Read every value below as a machine-learned estimate of what the stated method would give, not as a calculation or measurement. Some random noise has been added.

The estimated HSE06 number for the incremental interstitial binding energy of the Al2V cluster in Si after capturing a single Cl interstitial (remark: all defects neutral) is 4.5 eV.
System: a vacancy with three P and one Ge on neighbouring lattice sites in Si (Fd-3m); functional: estimated HSE06; total neutral-cluster binding energy: 5.5 eV.
Note that the estimated HSE06 defect binding energy (pair and separate parts all uncharged, positive means bound) for a pair of adjacent defects in Si comprising a single Ta interstitial and Te at a site normally held by Si is about 0.4 eV.
Note on one Sb atom in place of a host In atom adjacent to an interstitial H atom in In2O3 (Ia-3): binding energy (neutral pair relative to its separate neutral parts, positive if bound) with estimated HSE06 is about -0.4 eV.
Here the binding energy (drop in energy from two distant neutral defects to one neutral pair) for a pair of adjacent defects in monolayer MoSe2 comprising the Al_Mo substitutional defect and an extra W atom on the monolayer is given by estimated HSE06 as about 2.3 eV.
Method: estimated r2SCAN+rVV10; property: work of separation (relaxed, with the impurity staying on whichever surface gives the lower energy); structure: Os(0001) bonded to delafossite-type PtCoO2(01-12) with N at a dose of 7.2e14 cm^-2 in between (remark: this method has passed no lab check, and failed one on pairs that react); value: 1.8 J/m2.
Next is Ga on the Zr sublattice next to Y substituting for Zr in ZrO2, where estimated HSE06 puts the neutral-pair binding energy at 0.1 eV.
Estimated HSE06 | B at an interstitial site directly beside the Al_Si substitutional defect in silicon | pairing energy (isolated neutral defects minus neutral pair, positive if bound) | 2.5 eV
Q: What is the estimated HSE06 pair dissociation energy (energy needed to split the neutral pair into isolated neutral defects) for one Sn atom in place of a host Si atom paired with an extra Ni atom between lattice sites at nearest-neighbour distance in SiGe? A: 0.3 eV.
The estimated r2SCAN data give the segregation energy per dopant atom for a single Zn atom replacing Si placed at the BaSi (relaxed from COD 2311051)-on-Si(001) interface (remark: an idealized interface) as about -2.07 eV.
